Estimates, from a fitted model

# ML-estimated Debye temperature [K]; ML-estimated enthalpy of formation [eV/at.]
LaInNi<sub>4</sub> = 290 -0.38
YbAgAu<sub>4</sub> = 180 -0.42
orthorhombic Cr<sub>2</sub>(SO<sub>3</sub>)F<sub>2</sub> (Pnma) = 440 -2.15
tetragonal Pb<sub>1.39</sub>Sb<sub>0.61</sub>Ho (I4/mcm) = 160 -0.65
Ta<sub>3</sub>Si<sub>17</sub>Rh<sub>19</sub> = 410 -0.77
MnCd<sub>3</sub>Rh = 220 -0.18
LaNiP2 = 380 -1.14
CoGe2 = 400 -0.14
YB<sub>2</sub>Ni = 590 -0.62
Lu(InSe<sub>2</sub>)<sub>3</sub> = 190 -0.97
V<sub>0.34</sub>Ta<sub>0.66</sub> = 260 -0.03
Pt<sub>13</sub>S<sub>3</sub> = 190 -0.04
monoclinic Na<sub>3</sub>InSe<sub>3</sub> (P2<sub>1</sub>/c) = 190 -1.10
YBe13 = 1000 -0.18
TaReIn = 290 -0.11
TaBiLa<sub>2</sub> = 150 -0.55